# Properties predicted by machine learning for materials that may not exist (not calculations)

ML-r²SCAN+rVV10 run on orthorhombic Nb₃Si₂SeI₁₁ (Pnnm) finished: bulk over shear modulus = 1.6
ML-r²SCAN+rVV10 run on Ca2Mn2Cu3AgTe8 (I-42m) finished: bulk over shear modulus = 5.5
ML-r2SCAN meta-GGA run on rhombohedral Cu₅Si₂S (R3) finished: bulk over shear modulus = 3.4
ML-r2SCAN meta-GGA run on rhombohedral niobium vanadium gallium nitride (Nb₃V₃Ga₄N₂) (R3) finished: bulk over shear modulus = 1.8
ML-r2SCAN meta-GGA run on Ba2SrCu3 (P1) finished: bulk over shear modulus = 2.0
ML-r2SCAN meta-GGA run on tetragonal intermetallic Ca₂Ti (I4/mmm) finished: bulk over shear modulus = 1.7
ML-r2SCAN meta-GGA run on orthorhombic Zn₃Co₄Ge₉Rh₂ (C222) finished: bulk over shear modulus = 2.0
ML-r2SCAN meta-GGA run on YSc (Cmcm) finished: bulk over shear modulus = 1.6
ML-r2SCAN meta-GGA run on trigonal strontium indium niobium oxide (Sr₃InNb₂O₉) (P3̄m1) finished: bulk over shear modulus = 2.1
ML-r2SCAN meta-GGA run on tetragonal YPtGeSi₂ (I4̄m2) finished: bulk over shear modulus = 2.9
ML-r2SCAN meta-GGA run on Mg3Au2In3 (P-62m) finished: bulk over shear modulus = 3.0
ML-r2SCAN meta-GGA run on tetragonal intermetallic Ni₅W₆Au₅ (P4/mmm) finished: bulk over shear modulus = 3.4
ML-r2SCAN meta-GGA run on Ce2Pd2Pb (P4/mbm) finished: bulk over shear modulus = 2.7
ML-r2SCAN meta-GGA run on orthorhombic CaAgPO₄ (Cmcm) finished: bulk over shear modulus = 2.5
ML-r2SCAN meta-GGA run on cubic intermetallic Cu₂CoAl (F4̄3m) finished: bulk over shear modulus = 2.4
ML-r2SCAN meta-GGA run on orthorhombic intermetallic Ca₃Zn₄ (Immm) finished: bulk over shear modulus = 2.4